Properties predicted by machine learning for real and hypothetical materials (not simulated directly)

Task: estimate the ML-r2SCAN result for LaWBiO6 (P312) (remark: without LO-TO splitting).
Answer: highest Γ-point phonon frequency 771 cm-1

Task: estimate the ML-r2SCAN result for orthorhombic strontium aluminum silicide (SrAl₃Si) (Cmmm) (remark: without LO-TO splitting).
Answer: highest Γ-point phonon frequency 398 cm-1

Q: What does ML-r²SCAN+rVV10 give for tetragonal gallium iridium selenide (GaIrSe₃) (I4/mcm) (remark: without LO-TO splitting)?
A: The highest Γ-point phonon frequency is 298 cm-1.

Q: What does ML-r2SCAN give for monoclinic Ag₂GeB₁₀F₁₈ (Cc) (remark: without LO-TO splitting)?
A: The highest Γ-point phonon frequency is 1463 cm-1.